| Formula | Symmetry | Method | DOS spin polarization at E_F [%] |
|---|---|---|---|
| Os12ZnPb3 | P4/mmm | ML-r2SCAN | -7 |